A fitted model's guesses (not simulated directly):

- NaGa2SiNi2O8 in P1: ML-r²SCAN isotopically pure average lattice thermal conductivity at 300 K (r2SCAN, BTE) 6 W m-1 K-1
- AlB11C9 in P-1, at 300 K: ML-r²SCAN lattice contribution to thermal conductivity in the isotopically pure limit 76 W m-1 K-1